Machine-learning estimates, not calculations

compound & functional & remark & result \\
\hline
orthorhombic IrGe(011)/B2 HoMg(100) interface & ML-r2SCAN+rVV10 & - & work per unit area to separate the interface into two free surfaces 3.58 J/m2 \\
L10 MnPt(001)/hexagonal Ti$_2$AlC(0001) interface & ML-r2SCAN+rVV10 & - & work per unit area to separate the interface into two free surfaces 4.02 J/m2 \\
orthorhombic NiSi(111)/bcc Nb(110) interface & ML-r2SCAN+rVV10 & - & work per unit area to separate the interface into two free surfaces 4.1 J/m2 \\
Fm-3m GdSb(100) on P6/mmm HfB2(0001) & ML-r2SCAN+rVV10 & - & work per unit area to separate the interface into two free surfaces 2.93 J/m2 \\
L10 MnPt(101)/grossite CaAl$_4$O$_7$(100) interface & ML-r2SCAN+rVV10 & this method failed a lab check: work of separation & work per unit area to separate the interface into two free surfaces 0.92 J/m2 \\
cubic FeRh(111)/cubic FeNi$_3$(111) interface & ML-r2SCAN+rVV10 & - & work per unit area to separate the interface into two free surfaces 4.24 J/m2 \\
B2 PrMg(100)/cubic LaMg(100) interface & ML-r2SCAN+rVV10 & - & work per unit area to separate the interface into two free surfaces 1.83 J/m2 \\
Cr(110) on C-ended Ti3AlC(001) (antiperovskite structure) & ML-r2SCAN+rVV10 & this method has passed no lab check, and failed one on pairs that react & reversible work per unit area to separate the interface into two free surfaces 3.64 J/m2 \\
P63/mmc Ti3Al(10-10) on C2/m Sr2Ru3O10(10-1) & ML-r2SCAN+rVV10 & - & work per unit area to separate the interface into two free surfaces 6.73 J/m2 \\
hexagonal WN(10$\bar{1}$0)/hexagonal LaGa$_2$(10$\bar{1}$1) interface & ML-r2SCAN+rVV10 & - & work per unit area to separate the interface into two free surfaces 1.84 J/m2 \\
hexagonal Ru(10$\bar{1}$1)/hexagonal YGa$_2$(0001) interface & ML-r2SCAN+rVV10 & - & work per unit area to separate the interface into two free surfaces 3.66 J/m2 \\
NiAs-type RhTe(10$\bar{1}$0)/hexagonal LaGa$_2$(10$\bar{1}$2) interface & ML-r2SCAN+rVV10 & - & work per unit area to separate the interface into two free surfaces 1.63 J/m2 \\
I4/mmm Gd2BiO2(001) on Ibam SiS2(110) & ML-r2SCAN+rVV10 & this method failed a lab check: work of separation & work per unit area to separate the interface into two free surfaces 1.19 J/m2 \\
hexagonal YB$_2$(10$\bar{1}$1)/orthorhombic Na$_2$PtO$_2$(010) interface & ML-r2SCAN+rVV10 & this method failed a lab check: work of separation & work per unit area to separate the interface into two free surfaces 1.45 J/m2 \\
P63/mmc Os(10-11) on Fd-3m LaNi2(110) & ML-r2SCAN+rVV10 & - & work per unit area to separate the interface into two free surfaces 4.32 J/m2 \\
cubic ZrRh$_3$(111)/trigonal MgO$_2$H$_2$(0001) interface & ML-r2SCAN+rVV10 & this method failed a lab check: work of separation & work per unit area to separate the interface into two free surfaces 0.95 J/m2 \\